Estimates from a network trained on simulations:

[ML-r²SCAN] TaNi2 on AlAs(110): interface energy = 1.14 J/m²
[ML-r²SCAN] HfW2/CdTe (110) stack: interface energy = 1.13 J/m²
[ML-r²SCAN] YZn3 on Cd2SeTe(001): interface energy = -0.53 J/m²
[ML-r²SCAN] Hf2Pd on Si(111), with segregated Zr: interface energy = -0.03 J/m²
[ML-r²SCAN] Ti2N/InAlAs2 (001) stack: interface energy = 0.82 J/m²
[ML-r²SCAN] AuCu3/Si (111) stack, with P segregated at the interface: interface energy = 0.56 J/m²
[ML-r²SCAN] TaV2/3C-SiC (110) stack: interface energy = 1.42 J/m²
[ML-r²SCAN] LaGa2/BP (110) stack: interface energy = 1.12 J/m²
[ML-r²SCAN] TaNi2/Ge (111) stack: interface energy = 0.69 J/m²
[ML-r²SCAN] Zr/AlGaN2 (000-1) stack: interface energy = -3.09 J/m²
[ML-r²SCAN] La2Sn5 on CdSe(0001): interface energy = -0.90 J/m²
[ML-r²SCAN] Pd2Ge/InAlP2 (001) stack: interface energy = 0.83 J/m²